# A fitted model's guesses for possibly hypothetical materials (not simulated directly)

formula & space group & system & theory & remark & transition level below conduction band (+1/0) [eV] \\
\hline
ZrI$_{2}$ & P2$_{1}$/m, #11 & interstitial H (H$_{\mathrm{i}}$) & ML-HSE06 & further charges may be stable & 0.25 \\
AgCuAl$_{2}$Te$_{4}$ & I$\bar{4}$, #82 & Mg-on-Cu substitution (Mg$_{\mathrm{Cu}}$) & ML-r²SCAN+rVV10 with HSE06 band edges & further charges may be stable & 0.05 \\